Estimates from a network trained on simulations for real and hypothetical materials (not first-principles results).

tetragonal Si2TiIn [P4/mmm]
functional: ML-r2SCAN meta-GGA
Drude plasma frequency: 5.40 eV